Estimates, from a fitted model

Typical value at room temperature, ML-estimated thermal conductivity of Fe2N2O7: 5.8 W/(m K)
Typical value at room temperature, ML-estimated refractive index of triclinic FeLiSi3O8 (P-1): 1.7
Typical value at room temperature, ML-estimated E_g of rhombohedral NaY0.2Sc0.8S2 (R-3m): 2.73 electronvolts
Typical value at room temperature, ML-estimated linear thermal expansivity of Mn3Al2C3O12: 7.2 10⁻⁶/K